At the ML-r²SCAN level, Na4Y3InO8 (R-3m) (at 300 K) shows an isotopically pure κ_ph of 5.0 W/m·K.